Machine-learning estimates, not calculations

1. SiC, diffusing Co interstitials with charge 0, 4H: ML-HSE06 hopping barrier for long-range diffusion 1.5 eV